## monoclinic rubidium gallium selenide (RbGaSe₂) (C2/c)
ML-r²SCAN+rVV10 results
bulk modulus: 22.0 GPa

## orthorhombic VCrIr₂ intermetallic (Ama2)
ML-r²SCAN results
bulk modulus: 255 GPa

## rhombohedral Y₆TeSe₁₂ (R3̄)
ML-r²SCAN results
bulk modulus: 57 GPa

## Al2Ni4PdPt (Pmmm)
ML-GGA-PBEsol results
bulk modulus: 208 GPa

## trigonal Mg₃Rh₂PtZn₃ intermetallic (P3m1)
ML-r²SCAN results
bulk modulus: 119 GPa

## triclinic sodium zinc tungsten oxide (Na₄ZnW₃O₁₂) (P1̄)
ML-r²SCAN results
bulk modulus: 45.2 GPa

## trigonal B₁₆Ir₂₁Pd₃ (P3m1)
ML-r²SCAN results
bulk modulus: 300 GPa

## tetragonal scandium titanium gold nitride (ScTi₂AuN) (P4/mmm)
ML-r²SCAN results
bulk modulus: 168 GPa